ML-RPBE predicts that the V3CP (201) surface (space group Pnma) has an E_ads of COOH (RPBE) of -1.41 eV.
an ML model of a dielectric-dependent hybrid with spin–orbit coupling predicts that the junction between β-Al1.25In0.5Ga0.25O3 and β-Al1.5Ga0.5O3 grown on β-Al1.25In0.25Ga0.5O3(001) (remark: this method failed a lab check) has a band offset CBM(β-Al1.5Ga0.5O3) − CBM(β-Al1.25In0.5Ga0.25O3) of 0.90 eV.
ML-DFT-r2SCAN gives the (10-10) surface of GdRuAl (space group P-62m) an E_ad of N using r²SCAN of -1.59 eV.
ML-r2SCAN with HSE06 band edges gives AlP(001) covered by TiNi (remark: this method failed a lab check) an n-type barrier height of 0.52 eV.
ML-r2SCAN+rVV10 gives the PdIn (10-12) surface (space group P63/mmc) an E_surf of 1.27 J m-2.
ML-r2SCAN+rVV10 gives the ordered MgSn0.5Ge0.5P2 (010) surface (space group Pc) an ionization potential (IP) of 5.56 eV.
ML-r2SCAN+rVV10 gives Sr3IrO5 (space group C2/c) a predicted energy gap of 0.17 eV.
ML-DFT-r2SCAN predicts that Y2MgSn2 (space group C2/m) has a shear modulus G of 38.7 GPa.
ML-DFT-r2SCAN predicts that melt-quenched amorphous Si29.6Ti7.4O40.9N22 (remark: a learned potential made the glass) has an energy of formation (E_form) of -2.20 eV/atom.
ML-DFT-HSE06 gives PdPtI4O12 (space group P21) a high-frequency dielectric constant of 4.23.
ML-r2SCAN+rVV10 gives P42/mnm MoO2(100) on P4/mmm MnPt(101) (remark: this method failed a lab check) a separation work of 1.78 J m-2.
ML-DFT-r2SCAN gives LaSc3Co (space group Pm-3m) a predicted energy gap of 0.00 eV.
ML-r2SCAN with HSE06 band edges predicts that β-Ga2O3(001) covered by HfNi2Ga (remark: this method failed a lab check) has an n-type barrier height of 0.04 eV.
ML-r2SCAN with HSE06's shift gives amorphous Ti57Al43 oxide (remark: a learned potential made the glass; this method failed a lab check) a predicted Tauc gap energy E_T of 4.15 eV.
ML-r2SCAN+rVV10 with HSE06 band edges gives a tellurium antisite on the arsenic site in arsenic(III) telluride (As2Te3) (space group P21/c) (remark: further charges may be stable) a (+1/0) donor level above the valence band of 0.68 eV.
ML-r2SCAN+rVV10 with HSE06 band edges gives sodium substituting for potassium in K4LiCd4Ag3Te2S6 (space group P-1) (under the most favorable growth conditions for the defect) (remark: further charges may be stable) a defect formation energy at mid-gap of 0.11 eV.
ML-DFT-r2SCAN predicts that Ac2ScGaO6 (space group R-3) has a predicted energy gap of 5.09 eV.
ML-DFT-r2SCAN gives the (100) surface of Pd2RhO4 (space group C2/m) an E_surf of 0.89 J m-2.
ML-HSE06 with spin–orbit coupling gives the junction between CdS0.3125Se0.6875 and CdSe grown on In0.875Al0.125As(001) (remark: this method failed a lab check) a band offset CBM(CdSe) − CBM(CdS0.3125Se0.6875) of -0.04 eV.
ML-r2SCAN and r2SCAN+rVV10 predicts that SnGe3S4 (space group Pm) has a static relative permittivity of 20.5.
ML-r2SCAN with HSE06's shift gives amorphous Se78B18Al4 oxynitride with 17% N (remark: a learned potential made the glass; this method failed a lab check) a predicted Tauc gap energy E_T of 3.78 eV.
ML-DFT-HSE06 predicts that AgSrOBr (space group P4/nmm) has a predicted energy gap of 2.33 eV.
ML-DFT-r2SCAN gives ordered NaAlTe1.5S0.5 (space group Cmcm) a ΔE_f of -0.95 eV/atom.
ML-r2SCAN, quasi-harmonic to first order gives MgNi3Se2 (space group C2/m) an average linear CTE at 300 K (r2SCAN) of 16.8 ×10⁻⁶ K⁻¹.